Estimates, from a fitted model

Columns: ML-estimated Debye temperature [K]; ML-estimated polycrystalline bulk modulus [GPa]; ML-estimated isotropic shear modulus [GPa]; ML-estimated atomic volume Ω [Å³]
Ti0.86Al0.09Ga0.01V0.04 is 412, 107, 49.2, 17.1
Co1 Si3 Sr1 is 439, 90, 58, 17.1
La1 Si3 Te1 is 307, 67, 41.1, 23
Nb4 Ni1 Sb1 is 340, 180, 80, 17.4
Ag3 Cu12 Pb2 Tm3 is 259, 100, 45.1, 15.7
Sn2TeSe [P63/mmc] is 194, 43.4, 20.5, 29
In2 Mg1 O2 Te2 is 203, 40.5, 18.3, 23
Ni3 Rb2 Se4 is 162, 24.3, 11.0, 25
Nb1.5Fe0.5 is 384, 204, 78, 16.2
Ag1 Ga3 Mn6 N4 Sc3 is 437, 131, 74, 13.0
Co4 Eu3 Ga4 is 246, 73, 35.4, 18.8
Al1 B4 Cd1 is 682, 160, 106, 9.5
Zr2Dy2S7 [Fd-3m] is 319, 82, 41.1, 22
Ir2 Rh15 Se15 is 270, 139, 49.8, 17.0
AlCo2 is 473, 166, 73, 11.7
Pt2 Sc1 Zn1 is 249, 175, 46.2, 15.7